ML-r2SCAN+rVV10 gives ThSi₃₁C₃₂ in P-43m, #215 a G-modulus of 183 GPa. an ML model of a learned potential gives amorphous silicon aluminum oxynitride (Al/(Si+Al) = 0.3, N/(N+O) = 0.07) a mass per unit volume of 2.40 g/cm^3. ML-r2SCAN meta-GGA gives Ni₃As₇O₂₀ in Cmmm, #65 an incompressibility of 205 GPa. ML-r2SCAN with HSE06 band edges gives a native titanium interstitial in Li₂TiSe₃ in C2/m, #12 (optimal growth conditions for forming the defect) (remark: further charges may be stable) a formation energy ΔEf with the Fermi level at the center of the bandgap of -0.51 eV. ML-r2SCAN+D3 predicts that amorphous Ge25Si23Te52 (remark: a learned potential made the glass) has a formation energy per atom of 0.07 eV/atom. ML-HSE06 hybrid DFT gives UCuSe₂ in Pnma, #62 a predicted VBM–CBM gap of 1.19 eV. ML-HSE06 + spin-orbit coupling gives the InGaP (31.25% In)–GaAsP (37.5% P) heterointerface, coherently strained to (001)-oriented InP (remark: this method failed a lab check) a valence band offset (In₀.₃₁₂₅Ga₀.₆₈₇₅P relative to GaAs₀.₆₂₅P₀.₃₇₅) of -0.26 eV. ML-r2SCAN with hybrid band edges gives an a-TeO₀.₈N₀.₈/InAs gate stack (remark: a learned potential made the glass; this method failed a lab check) a ΔEc (Te₁O₀.₈N₀.₈ relative to InAs) of 2.00 eV.